{"compound": "(151)-oriented AsLaSn surface", "space_group": "Cmcm, #63", "method": "ML-r2SCAN+rVV10", "work function φ [eV]": 3.55}
{"compound": "Al24BFe6Si6", "space_group": "P3_121, #152", "method": "ML-r2SCAN meta-GGA", "G [GPa]": 89}
{"compound": "Na2Te(111) covered by Au(100)", "method": "ML-r2SCAN+rVV10 with HSE06 band edges", "remark": "this method failed a lab check", "electron injection barrier [eV]": 0.95}
{"compound": "Ti-terminated Ti3AlC2(0001)–Ir(001) interface", "method": "ML-r2SCAN+rVV10", "remark": "this method failed a lab check", "work of separation W_sep [J/m2]": 6.53}